Estimates, from a fitted model

For each compound: ML-estimated energy of formation [eV/atom]; ML-estimated Debye θ [K]
Ni2HfGe is -0.66 297
KPH6 (R-3) is -0.08 294
BiS0.77Se0.23I is -0.39 134
Ca2Ga is -0.40 269
Fe9Pd is -0.02 398
Mn4Pt11 is -0.38 280
Ta3Ni5 is -0.27 349
Ta5Sn3 is -0.16 246
K2GdAgCl6 is -2.10 182
NaDyS3 is -1.62 249
La5InSi4O17 is -3.45 458
NbMg3 is 0.03 415
YRu is -0.36 284
ZrHgO3 (R-3) is -2.42 291
Li4Ti2PtSO10 is -2.36 484
NaInCl4 is -1.59 168
Y4Al23Co6 is -0.49 525
PF4 is -2.49 187
SCl4 is -0.30 151
Cs3Re3P2H6O20 is -1.80 208
RuMo (Pmma) is -0.01 428
TeMo2 is -0.09 235
Sc5Al3 is -0.48 422
Mg3SeAu4O12 is -1.21 323
Lu3PtI9Cl2 is -1.38 111
SrHfCl3 is -2.12 208
CuSb2 is -0.03 238
Cs2LiCeCl6 is -2.49 184
Br2O5 is 0.03 222
Mn4Si5 is -0.30 685
Tl2SeO2 (P-3m1) is -0.73 130
MnW6O13 is -2.04 405